Estimated by a model fitted to DFT

## P-31c Ti₃O(0001) deposited on Pm-3m TmTl(111)
ML-predicted r2SCAN+rVV10 results
W_sep: 2.99 J/m²

## P-3m1 Ge2Sb2Te5(0001) on R-3m YOF(01-12)
ML-predicted r2SCAN+rVV10 results
W_sep: 0.29 J/m²

## P4/mmm CoPt(100) deposited on I4/mmm TaNi₂(112)
ML-predicted r2SCAN+rVV10 results
W_sep: 5.11 J/m²

## Fm-3m NiSi2(111) on Pbam Y4C5(110)
ML-predicted r2SCAN+rVV10 results
W_sep: 2.26 J/m²

## P-6m2 LiPd(0001) on P63/mmc Ta3AlC2(0001)
ML-predicted r2SCAN+rVV10 results
W_sep: 4.1 J/m²

## P-6m2 TaN(11-20) on P63/mmc Zr3Al3C5(0001)
ML-predicted r2SCAN+rVV10 results
W_sep: 3.26 J/m²

## Im-3m Ta(110) deposited on I-42m Cu₂CdSnTe₄(101)
ML-predicted r2SCAN+rVV10 results
remark: this method failed a lab check: work of separation
W_sep: 2.58 J/m²

## Fm-3m K₂Te(110) deposited on R-3m NaLuS₂(10-14)
ML-predicted r2SCAN+rVV10 results
W_sep: 0.5 J/m²

## CuAu(101) deposited on HfO₂(110) (polar orthorhombic hafnia structure)
ML-predicted r2SCAN+rVV10 results
remark: this method failed a lab check: a work of adhesion's change between two substrates
W_sep: 1.24 J/m²

## P213 CoSi(110) on I-42d CuAlS2(110)
ML-predicted r2SCAN+rVV10 results
remark: this method failed a lab check: work of separation
W_sep: 1.07 J/m²

## Fm-3m Pd(111) on P4/nmm HfSiS(001)
ML-predicted r2SCAN+rVV10 results
W_sep: 1.94 J/m²

## P4/nmm SnO(001) on R3c LiTaO3(11-20)
ML-predicted r2SCAN+rVV10 results
W_sep: 0.46 J/m²

## In(101) deposited on W₂C(111) (ζ-Fe2N structure)
ML-predicted r2SCAN+rVV10 results
remark: this method has passed no lab check, and failed one on pairs that react
W_sep: 2.35 J/m²

## P42/n Nb3Si(100) on P63/mmc Ti2AlN(0001)
ML-predicted r2SCAN+rVV10 results
W_sep: 4.13 J/m²

## P4/mmm CoPt(100) deposited on R-3c MgCO₃(10-14)
ML-predicted r2SCAN+rVV10 results
remark: this method failed a lab check: work of separation
W_sep: 0.62 J/m²

## I4/mmm Mn₂Au(001) deposited on P6₃/mmc Sm(0001)
ML-predicted r2SCAN+rVV10 results
W_sep: 2.63 J/m²

## Cmcm CrB(010) on P4/nmm AgLaOS(001)
ML-predicted r2SCAN+rVV10 results
remark: this method failed a lab check: work of separation
W_sep: 2.3 J/m²

## P6/mmm YSi₂(11-20) deposited on Pm-3m MgAu(111)
ML-predicted r2SCAN+rVV10 results
W_sep: 1.72 J/m²

## I4₁/amd GdVO₄(110) deposited on Pmn2₁ Cu₂HgSiS₄(110)
ML-predicted r2SCAN+rVV10 results
W_sep: 0.5 J/m²

## P6₃/mmc Be(10-10) deposited on Fm-3m La(111)
ML-predicted r2SCAN+rVV10 results
W_sep: 2.99 J/m²

## Tl(0001) deposited on AlN(10−10) (wurtzite structure)
ML-predicted r2SCAN+rVV10 results
remark: this method failed its lab check
W_sep: 0.95 J/m²

## P6/mmm TaB₂(10-11) deposited on P4₂/mnm CoGa₃(100)
ML-predicted r2SCAN+rVV10 results
W_sep: 2.77 J/m²

## P63/mmc Zr2InN(10-10) on Cmcm Ca3VN3(100)
ML-predicted r2SCAN+rVV10 results
remark: this method failed a lab check: work of separation
W_sep: 0.85 J/m²

## P6₃/mmc Sr(10-11) deposited on Fd-3m LaRh₂(110)
ML-predicted r2SCAN+rVV10 results
W_sep: 2.15 J/m²